Q: What does ML-r2SCAN+U give for Rb6Li9Cu5F30 in P-3m1?
A: The electron effective mass is 17 m_e.

Q: What does ML-r2SCAN+rVV10 with HSE06 band edges give for I41/amd CaCrO4(101) on P63mc InN(11-20)?
A: The valence band lineup (film measured from the substrate) is -2.3 eV.

Task: estimate the ML-DFT-r2SCAN result for Mo3Ge on InGaP2(110).
Answer: specific interface energy γi 1.2 J/m2

Task: estimate the ML model of a dielectric-dependent hybrid + spin-orbit coupling result for the Ba0.5Pb0.5TiO3/AgNbO3 heterojunction on a (001) Ca0.5Pb0.5Zr0.5Hf0.5O3 substrate (remark: this method failed a lab check).
Answer: valence band lineup (first layer measured from the second layer) 0.0 eV

Q: What does ML-DFT-r2SCAN give for amorphous SiO2/HfO2 with a mixed-oxide dipole layer (50% In, 50% Na) (remark: a learned potential made the glass; this method failed a lab check; the HfO2 is largely crystalline)?
A: The threshold voltage shift is -0.98 V.

Task: estimate the ML-r2SCAN+rVV10 result for Cmcm Zr3AlN (010)/R-3c Ga2O3 (0001), fit 2 (remark: this method failed a lab check).
Answer: ideal work of separation (W_sep) 3.1 J/m2

Q: What does ML-DFT-r2SCAN give for the (110) surface of BeMoSiO6 in P1 (from the bulk band edges)?
A: The ionization energy is 8.6 eV.

Q: What does ML-DFT-r2SCAN give for amorphous 80.9SiO2-4.9Li2O-9.8CaO-4.4La2O3 (mol%) (remark: a learned potential made the glass)?
A: The total dielectric constant (electronic + ionic) is 6.4.

Q: What does ML-DFT-HSE06 give for CuMg2F6 in P4_2/mnm?
A: The predicted bandgap energy is 4.5 eV.

Q: What does ML-DFT-r2SCAN give for Ga at infinite dilution in Ir in Fm-3m?
A: The enthalpy of solution from the pure element is -0.5 eV.

Task: estimate the ML-r2SCAN with hybrid band edges result for a film of amorphous Sr0.7Ho0.3O0.84N0.21 on GaN (remark: a learned potential made the glass; this method failed a lab check; 4f levels left out).
Answer: conduction band offset (barrier for electrons) 0.6 eV

Task: estimate the ML-DFT-r2SCAN result for Y4Ti2TeWO16 in I-4 (remark: without LO-TO splitting).
Answer: highest Γ-point phonon frequency 839 1/cm

Task: estimate the ML-r2SCAN+U and HSE06 result for Fe8Sb2O15 in R32.
Answer: high-frequency dielectric constant 4.5

Q: What does ML-DFT-r2SCAN give for the (001) surface of Mg6CrO7 in C2/m?
A: The E_surf is 1.1 J/m2.

Q: What does ML-DFT-r2SCAN give for a (20-1)-oriented surface of WFe3 in C2/m?
A: The vacuum work function is 4.2 eV.

Q: What does ML-r2SCAN+rVV10 give for ZrCr2O8 in C2/m (remark: without LO-TO splitting)?
A: The highest Γ-point phonon frequency is 1054 1/cm.

Q: What does ML-HSEsol give for EuY2O4 in R3m?
A: The formation energy is -3.5 eV atom⁻¹.

Q: What does ML-DFT-PBEsol give for the (10-11) surface of Bi5Sn3O in P63/mcm?
A: The E_surf is 0.3 J/m2.

Q: What does ML-r2SCAN+U+rVV10 give for a (11-1)-oriented surface of Y2NiSiO6 in P2_1/c?
A: The ionization energy is 6.0 eV.

Q: What does ML-HSE06 + spin-orbit coupling give for the Si0.375Ge0.625/Si0.0625Ge0.9375 heterojunction on a (001) Si0.5Ge0.5 substrate (remark: this method failed a lab check)?
A: The conduction band lineup (second layer measured from the first layer) is 0.1 eV.

Q: What does ML-HSE06 + spin-orbit coupling give for Al0.8125Ga0.1875Sb/InAs0.375P0.625 on InP(001) (remark: this method failed a lab check)?
A: The conduction band lineup (second layer measured from the first layer) is -0.8 eV.

Q: What does ML-r2SCAN+rVV10 give for C19H24Cl2Br2O9 in P1?
A: The electron effective mass is 12 m_e.

Q: What does ML-r2SCAN and r2SCAN+rVV10 give for PbClF in P4/nmm?
A: The ε(0) is 47.

Task: estimate the ML-DFT-r2SCAN result for Si-doped Pd at 450 K.
Answer: Gibbs energy of GB segregation -1.0 eV

Q: What does ML-r2SCANh give for TlAg3Al4O12 in Im-3 (remark: without LO-TO splitting)?
A: The highest Γ-point phonon frequency is 712 1/cm.

Q: What does ML-DFT-HSE06 give for the (001) surface of RaMg2Ge3S9 in P-1 (from the bulk band edges)?
A: The ionization energy is 6.1 eV.

Task: estimate the ML-DFT-r2SCAN result for the (001) surface of Sm3MnSi in Fmmm.
Answer: E_surf 1.1 J/m2

Task: estimate the ML-DFT-r2SCAN result for scheelite-type GdAsO4.
Answer: incompressibility 160 GPa

Task: estimate the ML-DFT-r2SCAN result for the (110) surface of BeOsH3 in Pm-3m.
Answer: r²SCAN ΔE_ads(H) -0.3 eV

Q: What does ML-r2SCAN with HSE06 band edges give for the Fe5Si3/AlGaAs2 (001) interface (remark: this method failed a lab check)?
A: The n-type SBH is 0.9 eV.

Task: estimate the ML-r2SCAN+rVV10 result for BeAlBSe4 in I-4 (temperature: 300).
Answer: direction-averaged phonon thermal conductivity of the isotopically pure crystal at 300 K from the Boltzmann transport equation with r2SCAN 22 W/mK

Q: What does ML-r2SCAN with HSE06 band edges give for interstitial Si in Ba3SrSi2 in Imm2 (remark: further charges may be stable)?
A: The (+/0) donor level above the valence band is 0.3 eV.